Provenance: each value below was estimated by a machine-learned model emulating the named method, and none was calculated or measured. Some random noise has been added.

Note on a complex of the Cr_i defect and interstitial N at nearest-neighbour separation in ZnO: pair dissociation energy (energy needed to split the neutral pair into isolated neutral defects) with surrogate HSE06 is about 4.7 eV.
For the pairwise binding energy for the nearest-neighbour configuration of a single P atom replacing Ti and interstitial Hf in tetragonal SrTiO3 (remark: all defects neutral), the surrogate HSE06 value is 2.2 eV.
For the defect binding energy (pair and separate parts all uncharged, positive means bound) for the nearest-neighbour configuration of Cl at a site normally held by As and Pd occupying one Al site in AlAs, the surrogate HSE06 value is about 1.4 eV.
Note on the nearest-neighbour pair of Y at a site normally held by In and an extra Na atom between lattice sites in In0.5Ga0.5As, with In and Ga in alternate (001) planes (the real alloy is mostly random): pair binding energy (energy of the isolated neutral defects minus that of the neutral pair) with surrogate HSE06 is 0.8 eV.
Within surrogate HSE06, the complex binding energy (sum of the two neutral formation energies minus that of the neutral pair) for O at an interstitial site directly beside a vacant Si site in Si2N2O (Cmc21) comes to about 4.7 eV.
For a system consisting of the first-neighbour pair formed by substitutional Br on the Se site and one Ag atom in place of a host W atom in monolayer WSe2, the surrogate HSE06 neutral binding energy (referenced to the two isolated neutral defects, positive if pairing is favoured) is 2.3 eV.
The pair binding energy for Bi on the Al sublattice as a nearest neighbour of the Bi_La substitutional defect in rhombohedral LaAlO3 (remark: all defects neutral), according to surrogate HSE06, is about 1.09 eV.
The surrogate HSE06 neutral complex binding energy for the 1NN complex of the Cl-on-O substitution with the Ru-on-In substitution in In2O3 is 0.6 eV.
Next is SnO2 containing an extra Cl atom between lattice sites and Ti occupying one Sn site as nearest neighbours, where surrogate HSE06 puts the binding energy (drop in energy from two distant neutral defects to one neutral pair) at 1.2 eV.
Within the surrogate HSE06 approximation, the defect-pair binding energy for a pair of adjacent defects in bulk 2H-WSe2 comprising the Ba-on-W substitution and substitutional Ti on the W site (remark: all defects neutral) takes the value 0.32 eV.
The pairwise binding energy for the nearest-neighbour configuration of As on the P sublattice and Ag substituting for Ga in zinc-blende GaP (remark: all defects neutral), according to surrogate HSE06, is -0.1 eV.
Going by surrogate HSE06, the defect binding energy (pair and separate parts all uncharged, positive means bound) for the Ge_Hf substitutional defect and an interstitial Al atom in adjacent positions in the HfSiO4 (I41/amd) lattice should be about 3.9 eV.
The entry for the nearest-neighbour configuration of Bi at a site normally held by Ce and an interstitial F atom in fluorite CeO2 records the surrogate HSE06 binding energy (drop in energy from two distant neutral defects to one neutral pair) as about 2.8 eV.
For a system consisting of a defect pair in litharge-type SnO with N substituting for O next to substitutional Pd on the Sn site (remark: all defects neutral), the surrogate HSE06 pairwise binding energy is 0.32 eV.
